Surrogate-model predictions

trigonal Sb2Te (0001) on an orthorhombic BaCu2Se2 (101) substrate; ML-estimated r2SCAN+rVV10 (remark: this method failed a lab check: work of separation); work of separation (WoS): 0.5 J/m2